Values estimated by a neural network (not simulated directly):

When KNpO3 in Pm-3m is calculated with ML-r²SCAN, the hole density-of-states effective mass is 4.9 mₑ.
When Na3BeAc5O10 in Cm is calculated with ML-r²SCAN, the hole density-of-states effective mass is 5.1 mₑ.
When Sc2In4S9 in P-3c1 is calculated with ML-r²SCAN, the hole density-of-states effective mass is 3.15 mₑ.
We ran ML-r²SCAN+rVV10 on chalcopyrite-ordered GaSb0.5As0.5 and found that its hole density-of-states effective mass is 0.75 mₑ.
When HgZrO3 in R-3c is calculated with ML-r²SCAN, the hole density-of-states effective mass is 5.0 mₑ.
We ran ML-r²SCAN+rVV10 on MgSb2F12 in P-1 and found that its hole density-of-states effective mass is 21.8 mₑ.
We ran ML-r²SCAN+rVV10 on Na8As2Se in C2/m and found that its hole density-of-states effective mass is 2.65 mₑ.
We ran ML-r²SCAN on CaSr2Ti2O7 in Cmc2_1 and found that its hole density-of-states effective mass is 5.3 mₑ.
When C15H9N3S2 in P-1 is calculated with ML-r²SCAN+rVV10, the hole density-of-states effective mass is 6.6 mₑ.
We ran ML-r²SCAN on Ac(OH)2Cl in P2_1/m and found that its hole density-of-states effective mass is 3.12 mₑ.
When GaAl2VO6 in R3 is calculated with ML-r²SCAN+U, the hole density-of-states effective mass is 12.4 mₑ.
We ran ML-r²SCAN+rVV10 on Li9H12Cl2O7S in P-1 and found that its hole density-of-states effective mass is 12.4 mₑ.
When NbO2Br in Pmmm is calculated with ML-r²SCAN+rVV10, the hole density-of-states effective mass is 4.2 mₑ.
We ran ML-r²SCAN on Na2ZrMoS3O3 in P-4 and found that its hole density-of-states effective mass is 4.4 mₑ.
When CaIn2HfO6 in C2 is calculated with ML-r²SCAN, the hole density-of-states effective mass is 9.3 mₑ.
When ordered Mg0.2Zn0.8Se in I-4m2 is calculated with ML-r²SCAN+rVV10, the hole density-of-states effective mass is 1.87 mₑ.